Surrogate-model predictions

| formula | symmetry | case | theory | result |
|---|---|---|---|---|
| θ-Al2O3 | - | C interstitial carrying total charge +2 | estimated r2SCAN | energy barrier for diffusion (excluding formation) 1.3 eV |
| CaF2 | Fm-3m | Ga in interstitial configuration in charge state +1, fluorite-type | ML-predicted r2SCAN | kinetic barrier to long-range diffusion 1.1 eV |
| GaAs | - | Si_i with charge -2, zinc-blende | ML-estimated r2SCAN | diffusion barrier 0.93 eV |
| ZnSe | F-43m | migration of interstitial bromine, zinc-blende, charge +1 | surrogate r2SCAN | migration energy 0.68 eV |
| zircon, ZrSiO4 | - | Pd in interstitial configuration [+2] | estimated HSE06 | kinetic barrier to long-range diffusion 0.81 eV |
| GeO2 | - | Sb on interstitial sites carrying total charge +1, α-quartz | ML-predicted r2SCAN | kinetic barrier to long-range diffusion 0.92 eV |
| Y2O3 | - | interstitially diffusing Hf carrying total charge +4, bixbyite | ML-predicted HSE06 | migration barrier 2.06 eV |
| Si | Fd-3m | migration of interstitial B, diamond-cubic, charge 0 | surrogate r2SCAN | activation energy for migration 0.71 eV |
| hafnon, HfSiO4 | - | Bi atom at an interstitial site [-1] | ML-predicted HSE06 | activation energy for migration 0.5 eV |
| Ge | - | Ga_Ge–V_Ge complex, q = -1, diamond-cubic | surrogate r2SCAN | migration barrier 1.08 eV |
| Si2N2O | Cmc21 | interstitial Mo diffusion, orthorhombic, charge +3 | estimated HSE06 | activation energy for migration 0.91 eV |
| SiC | - | Cl_i carrying total charge +3, 3C | surrogate r2SCAN | energy barrier for diffusion (excluding formation) 2.36 eV |
| bixbyite In2O3 | - | W interstitial with charge +4 | surrogate r2SCAN | energy barrier for diffusion (excluding formation) 1.78 eV |
| zinc-blende ZnS | - | Sn(i) in charge state +2 | ML-estimated r2SCAN | migration barrier 1.01 eV |
| tetragonal SrTiO3 | - | F_O–V_O pair in charge state +1 | ML-predicted HSE06 | diffusion barrier 1.79 eV |
| C | - | Zn_C-V_C pair with charge +2, diamond-cubic | estimated r2SCAN | kinetic barrier to long-range diffusion 7.44 eV |
| zinc-blende ZnTe | - | H on interstitial sites with charge -1 | ML-predicted r2SCAN | migration barrier 0.85 eV |
| AlN | P63mc | Mn migration by the vacancy mechanism, wurtzite, on Al's site, paired with a vacancy of Al, charge -4 | estimated r2SCAN | migration barrier 2.34 eV |
| ZrO2 | - | interstitially diffusing Ge, q = 0, tetragonal | ML-estimated r2SCAN | hopping barrier for long-range diffusion 1.29 eV |
| SnO2 | P42/mnm | Pd migration by the interstitial mechanism, rutile, charge 0 | surrogate r2SCAN | kinetic barrier to long-range diffusion 0.35 eV |
| SiO2 | - | interstitial Br, q = +1, α-quartz | ML-predicted HSE06 | hopping barrier for long-range diffusion 0.57 eV |
| AlAs | - | Ni on interstitial sites [+2], zinc-blende | ML-predicted r2SCAN | long-range migration barrier 0.67 eV |
| litharge-type SnO | - | interstitial Pd carrying total charge +2 | ML-predicted r2SCAN | long-range migration barrier 0.86 eV |
| rock-salt MgO | - | mobile interstitial P [+5] | ML-r2SCAN | migration enthalpy 3.38 eV |
| TiO2 | P42/mnm | P atom at an interstitial site with charge +1, rutile | estimated r2SCAN | hopping barrier for long-range diffusion 1.1 eV |
| wurtzite BeO | - | As_O–V_O pair in charge state -1 | ML-r2SCAN | migration barrier 5.07 eV |
| Cu | - | B(Cu) diffusing via V(Cu), fcc | ML-estimated r2SCAN | diffusion barrier 0.84 eV |
| YOF | - | Ti_i [+3], rhombohedral | estimated r2SCAN | migration barrier 2.13 eV |
| bcc Nb | - | vacancy-mediated Ga_Nb (V_Nb partner) | ML-estimated r2SCAN | migration energy 1 eV |
| zinc-blende BAs | - | interstitially diffusing Nb carrying total charge -1 | estimated r2SCAN | migration barrier 2.69 eV |
| Ga2O3 | C2/m | interstitial Mn with charge +1, β-phase | ML-estimated r2SCAN | migration enthalpy 0.3 eV |
| hexagonal La2O3 | - | Se(i)^0 | ML-predicted r2SCAN | migration barrier 0.84 eV |